A fitted model's guesses for real and hypothetical materials (not calculations):

Calculations on a neutral Pd vacancy defect in CaMg₁₀Pd₂ (Fmmm, #69) (Pd-rich limit) with ML-r2SCAN yield a formation energy E_f of 2.3 eV.
With ML-r2SCAN, we obtain for a neutral H vacancy defect in C₄H₉ClO₂S (P2₁/c, #14) (H-rich limit) a formation energy E_f of 1.7 eV.
With ML-r2SCAN, we obtain for a neutral O vacancy in Th3TeO (Cmcm) (O-rich) a formation energy E_f of 6.0 eV.
With ML-r2SCAN, we obtain for a neutral Ti vacancy defect in Ti₃WN₆ (P-3, #147) (Ti-rich limit) a formation energy E_f of 6.9 eV.